Estimates, from a fitted model

# ML-estimated band gap energy [eV]; ML-estimated Debye characteristic temperature [K]
CsNb$_{0.5}$Ta$_{0.5}$N$_{2}$: 2.42 253
Tl$_{2}$Ge(AsSe$_{3}$)$_{2}$ (P$\bar{3}$): 1.27 149
ordered PtSe$_{0.25}$S$_{0.75}$: 0.95 216
Rb$_{2}$MnNb$_{2}$Se$_{11}$: 1.20 162
CdSnAsP: 0.72 246
Pb4SeI6: 2.09 112
ZrNF: 3.14 513
Ni(HSe)2: 1.25 231